{"compound": "Se-Ta glass (39 at.% Ta, balance Se)", "method": "ML-r2SCAN with HSE06's shift", "remark": "a learned potential made the glass; this method failed a lab check", "predicted Tauc band gap [eV]": 2.20}